Output of a DFT surrogate (not simulated directly).

With ML-r²SCAN, we obtain for a (112̄3)-oriented rhombohedral ordered Si₀.₅Ge₀.₅F₃ surface (space group #148) (from the bulk band edges) an ionization potential (IP) of 8.36 eV.

Calculations on the (2-1-11) surface of CuSc3O6 (space group P-31m) (from the bulk band edges) with ML-HSE yield an ionization potential (IP) of 7.43 eV.

Calculations on the (11-1) surface of CaMoO4 (space group C2/m) (from the bulk band edges) with ML-HSE yield an ionization potential (IP) of 7.68 eV.

Calculations on a (100)-oriented tetragonal SnO₂ surface (space group #136) (from the bulk band edges) with ML-r2SCAN+U yield an ionization potential (IP) of 8.55 eV.

Calculations on a (001)-oriented monoclinic FePSe surface (space group #14) (from the bulk band edges) with ML-HSE yield an ionization potential (IP) of 5.66 eV.

With ML-HSE, we obtain for a (101̄0)-oriented rhombohedral SrHfN₂ surface (space group #166) (from the bulk band edges) an ionization potential (IP) of 2.83 eV.

With ML-r²SCAN, we obtain for a (130)-oriented orthorhombic ordered ZnTe₀.₇₅S₀.₂₅ surface (space group #26) (from the bulk band edges) an ionization potential (IP) of 5.43 eV.

Calculations on a (101̄)-oriented monoclinic BiAs₃O₆ surface (space group #11) (from the bulk band edges) with ML-r2SCAN+rVV10 yield an ionization potential (IP) of 5.61 eV.

With ML-r2SCAN+U, we obtain for a (112̄0)-oriented 6H-perovskite Ba₃CaRu₂O₉ surface (from the bulk band edges) an ionization potential (IP) of 5.18 eV.

Calculations on a (110)-oriented tetragonal CuFeS₂ surface (space group #111) (from the bulk band edges) with ML-HSE yield an ionization potential (IP) of 6.43 eV.

Calculations on the (001) surface of ErAsSe4·H2Se (space group P-1) (from the bulk band edges) with ML-r²SCAN (remark: 4f levels left out) yield an ionization potential (IP) of 5.88 eV.

Calculations on a (010)-oriented monoclinic In₂Sn₂O₇ surface (space group #12) (from the bulk band edges) with ML-HSE yield an ionization potential (IP) of 8.17 eV.

Calculations on a (111)-oriented orthorhombic RbH₂PO₂ surface (space group #62) (from the bulk band edges) with ML-HSE yield an ionization potential (IP) of 6.83 eV.

Calculations on the (001) surface of Na2GdIO6 (space group P21/c) (from the bulk band edges) with ML-HSE yield an ionization potential (IP) of 6.37 eV.

Calculations on the (010) surface of NaCr2RhO8 (space group C2/m) (from the bulk band edges) with ML-r²SCAN yield an ionization potential (IP) of 7.18 eV.

Calculations on the (11-1) surface of NaGaW2O8 (space group C2/c) (from the bulk band edges) with ML-r2SCAN+U yield an ionization potential (IP) of 8.33 eV.

With ML-HSE, we obtain for a (201̄)-oriented monoclinic Ta₂MgO₄ surface (space group #12) (from the bulk band edges) an ionization potential (IP) of 4.13 eV.

With ML-HSE, we obtain for a (100)-oriented cubic Mg₃ZnCd₄Te₈ surface (space group #198) (from the bulk band edges) an ionization potential (IP) of 6.09 eV.

Calculations on the (001) surface of BaMnO(BiO3) (space group Pnma) (from the bulk band edges) with ML-r2SCAN+U yield an ionization potential (IP) of 4.47 eV.

With ML-r2SCAN+U, we obtain for a (101)-oriented triclinic Y₂₄Cu₇TiO₄₈ surface (space group #1) (from the bulk band edges) an ionization potential (IP) of 5.47 eV.

With ML-r²SCAN, we obtain for a (110)-oriented monoclinic CaMnB₂O₆ surface (space group #15) (from the bulk band edges) an ionization potential (IP) of 7.33 eV.

With ML-r2SCAN+rVV10, we obtain for a (010)-oriented triclinic C₆H₅K₂LiO₇ surface (space group #2) (from the bulk band edges) an ionization potential (IP) of 5.40 eV.

Calculations on a (001)-oriented orthorhombic Ho₂Ti₂P₂Se₁₁ surface (space group #62) (from the bulk band edges) with ML-r2SCAN+rVV10 (remark: 4f levels left out) yield an ionization potential (IP) of 5.74 eV.

Calculations on a (010)-oriented triclinic Ca₂TaFeCu₂SeO₆ surface (space group #2) (from the bulk band edges) with ML-r²SCAN yield an ionization potential (IP) of 4.39 eV.

With ML-r²SCAN, we obtain for a (0001)-oriented trigonal Y₂O₃ surface (space group #164) (from the bulk band edges) an ionization potential (IP) of 6.48 eV.

Calculations on the (110) surface of Ac2Tm2Ag2S7 (space group P212121) (from the bulk band edges) with ML-r²SCAN (remark: 4f levels left out) yield an ionization potential (IP) of 5.71 eV.

With ML-HSE, we obtain for a (011)-oriented orthorhombic SiO₂ surface (space group #62) (from the bulk band edges) an ionization potential (IP) of 11.06 eV.

Calculations on the (01-12) surface of Ba4CeMn3O12 (space group R-3m) (from the bulk band edges) with ML-r²SCAN yield an ionization potential (IP) of 4.63 eV.

Calculations on the (120) surface of MgV2S4 (space group Pnnm) (from the bulk band edges) with ML-HSE yield an ionization potential (IP) of 5.80 eV.

Calculations on the (1-10) surface of C12H10Cl3N2Sb (space group P-1) (from the bulk band edges) with ML-r2SCAN+rVV10 yield an ionization potential (IP) of 5.76 eV.

With ML-HSE, we obtain for a (120)-oriented orthorhombic InVO₄ surface (space group #57) (from the bulk band edges) an ionization potential (IP) of 8.90 eV.

Calculations on a (022̄1)-oriented rhombohedral Sr₄NiO₆ surface (space group #167) (from the bulk band edges) with ML-r2SCAN+U yield an ionization potential (IP) of 4.27 eV.